Calculated results with some random noise added

Crystal & Symmetry & System & Theory & Remark & Result \\
\hline
fluorite CaF$_{2}$ & - & Ca-site vacancy ($\mathrm{V_{Ca}}$) & approximate hybrid DFT (HSE06) & the host may rearrange around v_Ca(0) & acceptor level (-/0) above E$_{v}$ 1.48 eV \\
GaN & - & pair made of O at the N position and Sn at the Ga position ($\mathrm{O_{N}}$–$\mathrm{Sn_{Ga}}$) & approximate hybrid DFT (HSE06) & - & transition level (0/2+) above E$_{v}$ 2.37 eV \\
c-BN & - & B-site vacancy ($\mathrm{V_{B}}$) & approximate hybrid DFT (HSE06) & - & donor level (0/+) above E$_{v}$ 0.02 eV \\
alpha-quartz SiO2 & P3221 & P on Si's site next to interstitial O & approximate hybrid DFT (HSE06) & - & donor level (0/+) above E$_{v}$ 3.01 eV \\
monoclinic ZrO2 & P21/c & Sr on Zr's site next to Ta on Zr's site & approximate hybrid DFT (HSE06) & - & double acceptor level (2-/-) above E$_{v}$ 4.91 eV \\
diamond cubic Si & Fd-3m & vacancy of Si next to interstitial O & approximate hybrid DFT (HSE06) & - & acceptor level (-/0) above E$_{v}$ 1.09 eV \\
β-Si$_{3}$N$_{4}$ & - & pair made of P at the Si position and a Si-site vacancy ($\mathrm{P_{Si}}$–$\mathrm{V_{Si}}$) & approximate hybrid DFT (HSE06) & the host may rearrange around P_Si–v_Si(-1); the host may rearrange around P_Si–v_Si(-2); P_Si–v_Si can rearrange into a lower defect & double acceptor level (2-/-) above E$_{v}$ 3.55 eV \\
β-Ga$_{2}$O$_{3}$ & - & pair made of Fe at the Ga position and a H interstitial ($\mathrm{Fe_{Ga}}$–$\mathrm{H_{i}}$) & approximate hybrid DFT (HSE06) & - & donor level (0/+) above E$_{v}$ 2.92 eV \\
zircon-type HfSiO$_{4}$ & - & pair made of Y at the Hf position and an O-site vacancy ($\mathrm{Y_{Hf}}$–$\mathrm{V_{O}}$) & approximate hybrid DFT (HSE06) & - & transition level (-/+) above E$_{v}$ 3.58 eV \\
ferroelectric orthorhombic HfO$_{2}$ & - & pair made of Sr at the Hf position and a H interstitial ($\mathrm{Sr_{Hf}}$–$\mathrm{H_{i}}$) & approximate hybrid DFT (HSE06) & the host may rearrange around Sr_Hf–H_i(+1) & transition level (-/+) above E$_{v}$ 1.38 eV \\
GaP & - & pair made of Si at the Ga position and a P-site vacancy ($\mathrm{Si_{Ga}}$–$\mathrm{V_{P}}$) & approximate hybrid DFT (HSE06) & Si_Ga–v_P can rearrange into a lower defect & transition level (0/2+) above E$_{v}$ 0.92 eV \\
CuAu-I ordered InGaAs$_{2}$ & - & pair made of Be at the Ga position and an In-site vacancy ($\mathrm{Be_{Ga}}$–$\mathrm{V_{In}}$), ordered alloy & approximate hybrid DFT (HSE06) & Be_Ga–v_In(0) can rearrange into a lower defect; the host may rearrange around Be_Ga–v_In(0); Be_Ga–v_In can rearrange into a lower defect & transition level (2-/0) above E$_{v}$ 0.52 eV \\